Machine-learning estimates, not calculations

surrogate HSE06 predicts that a substitutional In impurity at the Ga site neighboring a substitutional P impurity at the As site in zinc-blende GaAs [F-43m] has a pairing energy for (In_Ga-P_As) (q = 0) formed from In_Ga (q = 0) + P_As (q = 0) (isolated defects minus complex) of 0.07 eV.

estimated HSE06 gives a substitutional Be impurity at the Al site neighboring interstitial N in wurtzite AlN (remark: shallow levels aren't counted) a trap level E_t − E_v (+2/+1) of 1 eV.

ML-HSE06 predicts that a substitutional Nb impurity at the Zr site neighboring a substitutional W impurity at the Zr site in monoclinic ZrO2 [P2_1/c] (remark: shallow levels aren't counted) has a trap level E_t − E_v (+1/0) of 3.78 eV.

ML-estimated HSE06 predicts that a substitutional Zn impurity at the Si site neighboring a substitutional Zr impurity at the Si site in beta-Si3N4 [P6_3/m] has a pairing energy for (Zn_Si-Zr_Si) (q = -1) formed from Zn_Si (q = -1) + Zr_Si (q = 0) (isolated defects minus complex) of 0.23 eV.

estimated HSE06 gives In-vacancy-assisted migration of In-site W in InP [F-43m] (zinc-blende, 2- charge state) a migration barrier of 2.12 eV.

ML-HSE06 predicts that interstitial C neighboring interstitial H in ZrSiO4 [I4_1/amd] has a pairing energy for (C_i-H_i) (q = -1) formed from C_i (q = -2) + H_i (q = +1) (isolated defects minus complex) of 2.68 eV.

ML-estimated HSE06 predicts that Na on Ca's site next to interstitial Mn in CaF2 [Fm-3m] (remark: shallow levels aren't counted) has a trap level E_t − E_v (0/-1) of 6.91 eV.

ML-estimated HSE06 predicts that a substitutional Nb impurity at the Si site neighboring a substitutional Zr impurity at the Si site in quartz (SiO2) [P3_221] (remark: shallow levels aren't counted) has a trap depth E_c − E_t (+1/0) of 3.32 eV.

ML-predicted HSE06 gives a substitutional Na impurity at the Al site neighboring a substitutional W impurity at the Al site in α-Al2O3 a pairing energy for (Na_Al-W_Al) (q = +2) formed from Na_Al (q = -1) + W_Al (q = +3) (isolated defects minus complex) of 1.72 eV.

ML-predicted HSE06 predicts that Y on Sn's site next to Zn on Sn's site in rutile SnO2 [P42/mnm] has a pairing energy for (Y_Sn-Zn_Sn) (q = 0) formed from Y_Sn (q = 0) + Zn_Sn (q = 0) (isolated defects minus complex) of 1.28 eV.

ML-predicted HSE06 predicts that substitutional Ga neighboring interstitial Co in C [Fd-3m] (remark: shallow levels aren't counted) has a trap level E_t − E_v (+1/0) of 0.36 eV.

ML-HSE06 gives a substitutional In impurity at the Zn site neighboring interstitial Cu in B4 ZnO (remark: shallow levels aren't counted) a trap level E_t − E_v (+2/0) of 2.52 eV.